ML estimates for known or invented materials (not calculations):

## tetragonal Sc2BeGeN4 in #121, (102) facet
ML-r2SCAN meta-GGA results
ionization potential: 4.42 eV

## orthorhombic AlYS3 in #40, pair of Al_Y and Y_Al antisite defects, charge: 0
ML-r2SCAN+rVV10 results
energy to exchange two nearby atoms: 1.42 eV